Rough figures, taken from calculations and perturbed at random.

We report the approximate r2SCAN meta-GGA segregation energy (from the interior of GaAs) for substitutional Ge on the Al or Ga site at the Al0.25Ga0.75As/GaAs(001) heterointerface (1.56×10¹⁴ per cm²) as 0.0 eV.
For the binding energy (positive if they attract) (between neutral defects) for the Se–Ga complex (SeSi–GaSi) in diamond cubic silicon (Fd-3m), the approximate HSE06 hybrid DFT value is about 1.87 eV.
[approximate r2SCAN meta-GGA] The segregation energy (from the interior of Ge) for O in an interfacial interstitial site of the Ge-on-Si(001) heterostructure (1.69×10¹⁴ per cm²) (remark: a nearly equal site gives another shift) is -1.70 eV.
We report the approximate HSE06 hybrid DFT energy relative to the main interface site (in place of As, in the interior of GaAs) for the In0.25Ga0.75As/GaAs(001) heterostructure with an interfacial As atom replaced by P (1.56×10¹⁴ per cm²) as about 0.0 eV.
For F as an interstitial at the interface of Ge on Si(001) (0.84×10¹⁴ per cm²), the segregation energy (from the interior of Ge) at the approximate r2SCAN meta-GGA level of theory is -0.07 eV.
We report the approximate HSE06 hybrid DFT top of the highest hop in which the guest moves for vacancy-mediated Be diffusion on the Zn sublattice in zinc-blende ZnS (2- charge state) as about 1.62 eV.
We report the approximate HSE06 hybrid DFT metastable transition level below conduction band (+1/0) for Mg on Al's site next to a vacancy of Al in wurtzite AlN (P63mc) (remark: Mg_Al–v_Al can rearrange into a lower defect) as about 4.92 eV.
When the hexagonal Ti2AlC(0001)/tetragonal InGaP2(112) [zincblende (110)] interface (remark: this method failed a lab check: work of separation) is treated with approximate r²SCAN+rVV10, the work of separation is 3.48 J/m².
The approximate r2SCAN meta-GGA value of the metastable transition level above valence band (+1/0) for the Ta–N complex (TaHf–NO) in monoclinic hafnium oxide is about -0.1 eV.
Entry for an Y-on-Hf substitution (YHf) in HfSiO4 (hafnium silicate) (I4_1/amd): approximate HSE06 hybrid DFT transition level above valence band (0/-1) = -0.11 eV.
We report the approximate r²SCAN with HSE06 band edges electron barrier for Hf5Si3 on Si(111), with segregated Zn (remark: this method failed its lab check) as 0.41 eV.
The approximate r2SCAN meta-GGA number for the top of the highest hop in which the guest moves of In migration by the vacancy mechanism in Pt (Fm-3m, fcc, on Pt's site, paired with a vacancy of Pt) is about 0.50 eV.
